Machine-learning estimates, not calculations

Formula  Symmetry  System  Functional  Result
4H-SiC  P63mc  I on Si's site next to interstitial H  ML-estimated HSE06  binding energy of the complex (positive = bound) for I(Si)^0 + H(i)^- -> (I(Si)-H(i))^- 0.89 eV
ferroelectric orthorhombic HfO2  -  As on the O site paired with Sc on the Hf site (As(O)–Sc(Hf))  ML-predicted HSE06  binding energy of the complex (positive = bound) for As(O)^3+ + Sc(Hf)^- -> (As(O)-Sc(Hf))^2+ 1.15 eV
HfZrO4  Pc  Ca on Hf's site next to Sr on Hf's site, an ordered alloy  estimated HSE06  binding energy of the complex (positive = bound) for neutral defects 0.83 eV
diamond-cubic Ge  Fd-3m  substitutional Cd atom paired with a substitutional Te atom (Cd(Ge)–Te(Ge))  surrogate HSE06  binding energy of the complex (positive = bound) for Fermi energy at the valence band edge 1.47 eV
anatase TiO2  -  Cu interstitial paired with the N interstitial (Cu(i)–N(i))  estimated HSE06  binding energy of the complex (positive = bound) for neutral defects 1.58 eV
cubic Y2O3  -  F on the O site paired with the Fe interstitial (F(O)–Fe(i))  ML-estimated HSE06  binding energy of the complex (positive = bound) for F(O)^- + Fe(i)^0 -> (F(O)-Fe(i))^- 0.61 eV
hafnon (HfSiO4)  -  Mo on the Hf site paired with the Be interstitial (Mo(Hf)–Be(i))  surrogate HSE06  binding energy of the complex (positive = bound) for Fermi energy at the valence band edge -1.37 eV
α-Al2O3  -  Fe on the Al site paired with the N interstitial (Fe(Al)–N(i))  surrogate HSE06  binding energy of the complex (positive = bound) for Fermi energy at the valence band edge -1.29 eV
wurtzite GaN  P63mc  F interstitial paired with the O interstitial (F(i)–O(i))  estimated HSE06  binding energy of the complex (positive = bound) for F(i)^+ + O(i)^0 -> (F(i)-O(i))^+ 1.31 eV
diamond (C)  -  substitutional B atom paired with the Cl interstitial (B(C)–Cl(i))  ML-estimated HSE06  binding energy of the complex (positive = bound) for B(C)^- + Cl(i)^+ -> (B(C)-Cl(i))^0 2.01 eV
β-Si3N4  -  Ca on the Si site paired with Ca on the Si site (Ca(Si)–Ca(Si))  estimated HSE06  binding energy of the complex (positive = bound) for neutral defects 1.84 eV
cubic GaAs  -  Si on the As site paired with Y on the Ga site (Si(As)–Y(Ga))  estimated HSE06  binding energy of the complex (positive = bound) for Fermi energy at the conduction band edge -0.12 eV
zinc-blende SiGe  F-43m  B on Ge's site next to interstitial Co, an ordered alloy  ML-HSE06  binding energy of the complex (positive = bound) for B(Ge)^- + Co(i)^+ -> (B(Ge)-Co(i))^0 0.48 eV
α-SnO  P4/nmm  Ga on Sn's site next to interstitial Cu  ML-HSE06  binding energy of the complex (positive = bound) for neutral defects 0.89 eV
beta-Ga2O3  C2/m  Lu on the Ga site paired with W on the Ga site (Lu(Ga)–W(Ga))  surrogate HSE06  binding energy of the complex (positive = bound) for neutral defects 0.06 eV
2H-MoS2  P63/mmc  Nb on Mo's site next to interstitial C  ML-HSE06  binding energy of the complex (positive = bound) for Nb(Mo)^- + C(i)^2+ -> (Nb(Mo)-C(i))^+ 1.2 eV
2H-AlN  -  In on the Al site paired with Ti on the Al site (In(Al)–Ti(Al))  ML-HSE06  binding energy of the complex (positive = bound) for In(Al)^0 + Ti(Al)^- -> (In(Al)-Ti(Al))^- 0.08 eV
Si2N2O  Cmc21  Ge on the Si site paired with the C interstitial (Ge(Si)–C(i))  ML-estimated HSE06  binding energy of the complex (positive = bound) for Ge(Si)^0 + C(i)^2+ -> (Ge(Si)-C(i))^2+ 0.25 eV
tetragonal rutile SnO2  -  Sr on the Sn site paired with the Ni interstitial (Sr(Sn)–Ni(i))  ML-predicted HSE06  binding energy of the complex (positive = bound) for Sr(Sn)^- + Ni(i)^2+ -> (Sr(Sn)-Ni(i))^+ 2.27 eV
ZrSiO4  I41/amd  Ca on Zr's site next to S on O's site  ML-HSE06  binding energy of the complex (positive = bound) for Ca(Zr)^2- + S(O)^0 -> (Ca(Zr)-S(O))^2- 0.2 eV
Si-I  -  Na interstitial paired with the vanadium interstitial  ML-predicted HSE06  binding energy of the complex (positive = bound) for neutral defects 0.57 eV
alpha-quartz SiO2  P3221  Y on Si's site next to interstitial O  ML-estimated HSE06  binding energy of the complex (positive = bound) for Y(Si)^- + O(i)^0 -> (Y(Si)-O(i))^- 0.86 eV
zinc-blende ZnS  -  C on the Zn site paired with Nb on the Zn site (C(Zn)–Nb(Zn))  ML-estimated HSE06  binding energy of the complex (positive = bound) for Fermi energy at mid-gap 0.51 eV
monoclinic ZrO2  P21/c  F on the O site paired with the Cu interstitial (F(O)–Cu(i))  surrogate HSE06  binding energy of the complex (positive = bound) for F(O)^+ + Cu(i)^2+ -> (F(O)-Cu(i))^3+ -0.35 eV